ML estimates.

With ML-r²SCAN, we obtain for ZnTa₂S₆ (zinc tantalum sulfide) [P4₂/mnm] a longitudinal sound speed of 4.3 km/s.
With ML-r2SCAN, against HSE06's band edges, we obtain for As on the Si site (As_Si) in Zn₂SiO₄ phase IV a defect's deepest level, from the nearer band edge of 1.1 eV.
Calculations on Ba3YZn4 [P4/mmm] with ML-r²SCAN yield a states at Fermi level of 0.7 per eV per atom.
With ML-r²SCAN, we obtain for Sc₆Al₉VB₂ (scandium aluminum vanadium boride) [C2] a size of the spin polarisation at Fermi level of 1 %.
With ML-r²SCAN, we obtain for the Hf-Ni-Cu compound Hf₂NiCu [P2₁/m] a Young's modulus of 117 GPa.
Calculations on the Co-Nb-Rh compound CoNbRh₄ [R3m] with ML-r²SCAN yield a log moment slope with log volume of 1.2.
With ML-r²SCAN, we obtain for the Y-Pd-In-Co compound Y₃PdIn₃Co₂ [P-1] a mean sound speed of 2.5 km/s.
Calculations on V2FeRuAs2 [Pm] with ML-r2SCAN+rVV10 yield a universal anisotropy index of 0.10.